Within ML-r2SCAN, the (010) face of Au₇Fr₇PbS₁₀ in P1, No. 1 is found to have an ionization energy of 3.9 eV. Within ML-r2SCAN, the (010) face of Au₂Mo₂O₇ in P-1, No. 2 is found to have an ionization energy of 6.7 eV. The (001) face of Ga₂O₆SiZn in Imma, No. 74 was studied in ML-r2SCAN, where its ionization energy equals 7.6 eV. Within ML-r²SCAN+rVV10, the (0001) face of Ag₃Ca₃LaS₄Se₄Si₄ in P-3m1, No. 164 is found to have an ionization energy of 4.9 eV. The (100) face of BiO₆SbSi₄ in C2/m, No. 12 was studied in ML-r²SCAN+rVV10, where its ionization energy equals 4.8 eV. The (10-1) face of B₆Mg₄MnO₂₀Ti₃ in C2/c, No. 15 was studied in ML-r²SCAN+U, where its ionization energy equals 5.6 eV. The (001) face of MnNa₂O₈Sn₃ in Pm, No. 6 was studied in ML-r²SCAN+U, where its ionization energy equals 3.8 eV. The (110) face of As₂MgS₄ in Pbam, No. 55 was studied in ML-r²SCAN+rVV10, where its ionization energy equals 5.7 eV. Within ML-r2SCAN, the (001) face of HfO₂ in C2/m, No. 12 is found to have an ionization energy of 7.0 eV. The (001) face of ordered Rb₀.₂₅Na₀.₇₅Li₃SiO₄ in I4/m, No. 87 was studied in ML-r2SCAN, where its ionization energy equals 4.8 eV. Within ML-r²SCAN+rVV10, the (121) face of LuO₃Rh perovskite is found to have an ionization energy of 5.3 eV. The (0001) face of GaGePSi in R3m, No. 160 was studied in ML-r2SCAN, where its ionization energy equals 4.9 eV. Within ML-r²SCAN+rVV10, the (001) face of AlAs₂LiRb₂ in Ibam, No. 72 is found to have an ionization energy of 1.5 eV. Within ML-r²SCAN+rVV10, the (10-14) face of C₂CaO₆Pb in R-3, No. 148 is found to have an ionization energy of 6.1 eV. Within ML-r2SCAN, the (100) face of AsRbSe₄Zn in I-4, No. 82 is found to have an ionization energy of 5.8 eV. The (0001) face of AsPbTe₃ in R-3, No. 148 was studied in ML-r²SCAN+rVV10, where its ionization energy equals 5.2 eV. Within ML-r²SCAN+rVV10, the (101) face of CoF₄Rb₂ in Pmna, No. 53 is found to have an ionization energy of 3.5 eV. Within ML-r²SCAN+rVV10, the (0001) surface of K2Pb2Si2O7 in P-3 is found to have an ionization energy of 4.8 eV. Within ML-r²SCAN+rVV10, the (010) face of ordered Al₀.₂In₀.₂Ga₀.₆Sb₀.₇₅As₀.₂₅ in Imm2, No. 44 is found to have an ionization energy of 4.8 eV. The (123) surface of Sr6Mg7F26 in Immm was studied in ML-r2SCAN, where its ionization energy equals 8.3 eV. Within ML-r2SCAN, the (100) face of SeSr in Fm-3m, No. 225 is found to have an ionization energy of 4.8 eV. Within ML-r2SCAN, the (0001) face of BiCaK in P6₃/mmc, No. 194 is found to have an ionization energy of 2.4 eV. Within ML-r2SCAN, the (210) face of AsCS in P2₁3, No. 198 is found to have an ionization energy of 5.7 eV. The (11-20) surface of Ga2US6 in P-31m was studied in ML-r2SCAN, where its ionization energy equals 6.3 eV. Within ML-r²SCAN+U, the (001) face of MgO₇Rb₂V₂ in P-42₁m, No. 113 is found to have an ionization energy of 4.5 eV. Within ML-r²SCAN+rVV10, the (100) face of Cl₂Cs in Pnma, No. 62 is found to have an ionization energy of 6.3 eV. Within ML-r2SCAN, the (010) surface of Na2ZnHfO4 in Pc is found to have an ionization energy of 5.2 eV. The (001) surface of Pb3MgS4 in P4/mmm was studied in ML-r2SCAN, where its ionization energy equals 4.4 eV. Within ML-r2SCAN, the (10-11) face of F₆ZnZr in R-3, No. 148 is found to have an ionization energy of 9.7 eV. Within ML-r2SCAN, the (010) face of Hg₂O₆TaY in P2₁/c, No. 14 is found to have an ionization energy of 6.4 eV. The (100) face of GaGe₃In₂P₃ in Pm, No. 6 was studied in ML-r2SCAN, where its ionization energy equals 4.9 eV. Within ML-r2SCAN, the (10-1) surface of Ba2MgMoO6 in P-1 is found to have an ionization energy of 4.6 eV.